Estimates for ideal, clean interfaces

Y(0001) deposited on SiO2(100) (rutile type); ML-r2SCAN+rVV10 (remark: this method failed a lab check: a work of adhesion's change between two substrates); work of separation W_sep 1.79 J/m²
ZrTe(10-11)/Li3P(0001) interface; ML-r2SCAN+rVV10 (remark: this method failed a lab check: work of separation); work of separation W_sep 1 J/m²